Estimated by a model fitted to DFT

| Formula | System | Functional | Remark | Position of the 0/-1 level above the VBM [eV] |
|---|---|---|---|---|
| SiGe, ordered as zinc blende (the real alloy is random) | interstitial Mn in the first coordination shell of a single F atom replacing Ge | ML-HSE06 | shallow levels aren't counted | 1.03 |